Estimates, from a fitted model

Columns: ML-estimated linear thermal expansion coefficient [10⁻⁶/K]; ML-estimated highest phonon frequency [cm⁻¹]; ML-estimated atomic volume [Å³]; ML-estimated Debye temperature Θ_D [K]; ML-estimated melting point T_m [K]
MnBe2O4: 9, 885, 8.47, 810, 1826
Al$_{1.002}$Fe$_{0.0024}$Cr$_{0.0006}$HO$_2$: 9, 2042, 7.25, 980, 1415
NaHfS2: 18, 328, 19.47, 300, 1752
AgCrTe$_2$: 11, 230, 25.0, 140, 1119
Gd$_2$Mn$_2$O$_7$: 7.6, 684, 11.33, 530, 2003
sodium hexafluoroyttrate: 27, 492, 13.78, 390, 1173
NaNb$_3$CoO$_9$: 10, 869, 11.70, 480, 1612
Br4Te: 36, 226, 35.4, 110, 451
Ca$_{0.15}$Y$_{2.85}$GaO$_6$ [Cmc2$_1$, orthorhombic]: 10, 700, 13.43, 490, 2241
BaYb2Zn0.1Co0.9O5: 11, 677, 13.31, 340, 2012
Ru2O3: 7.2, 653, 10.34, 530, 1638
NaLaZr$_2$O$_6$: 9, 782, 13.49, 510, 2387
TiFe$_2$In: 13, 271, 14.43, 380, 1530
NbVO$_5$: 4.0, 993, 15.02, 440, 1535
LiAsGe: 17, 370, 19.89, 300, 931
Ce$_2$SbGe$_2$: 14, 212, 25.8, 250, 1754
Hf$_2$Pb$_{0.02}$In$_{0.98}$C: 7.8, 550, 17.37, 360, 2473
Pr$_{0.8}$Lu$_{0.2}$Ni$_3$C: 11, 592, 13.14, 320, 1526
S$_3$O: 26, 844, 22.3, 200, 377
V$_3$In: 10, 272, 15.45, 340, 1584
ordered Ge$_{0.5}$Si$_{0.5}$O$_2$: 9, 1077, 12.83, 460, 1429
VYS$_4$: 10, 479, 22.0, 290, 1393
LiAs2O4: 24, 847, 14.27, 280, 707
GaInWO$_6$: 6.4, 882, 11.31, 470, 1660
Cu$_{0.93}$Cd$_{2.15}$In$_{0.837}$Ga$_{0.093}$Se$_4$: 6.9, 222, 26.1, 200, 1272
Mg0.9In0.1: 24, 272, 23.1, 330, 836
dinickel germanide: 15, 288, 11.61, 340, 1310
ZnSc$_2$O$_4$: 8, 663, 11.83, 600, 2346
Hf$_2$CN: 6.7, 596, 11.98, 530, 3833
LaBa$_2$PO$_6$ [C2/m, monoclinic]: 10, 956, 15.45, 350, 2071
Mg$_{3.49}$Y$_{0.01}$P$_{0.01}$Sb$_{1.99}$ [P$\bar{3}$m1, trigonal]: 23, 255, 25.9, 230, 1225
Sm$_3$Gd$_5$O$_{12}$: 10, 607, 15.24, 380, 2429